Estimates, from a fitted model

Columns: ML-estimated fundamental gap [electron volts]; ML-estimated Debye θ [K]
Y$_{0.77}$Tm$_{0.23}$VO$_4$: 3.66 457
In$_5$Ga$_3$Ag$_4$Se$_{14}$: 1.50 187
Li$_2$MgI$_4$: 5.02 176
Sn$_{0.97}$Ta$_{0.03}$O$_2$: 3.92 550
Sr$_{1.6}$Ba$_{0.4}$NiO$_6$H$_6$: 3.91 379
BaReF$_9$: 3.43 212
AgCsHgGeSe4: 1.63 146
Eu$_3$Ta$_4$Ag$_2$O$_{14}$: 2.30 362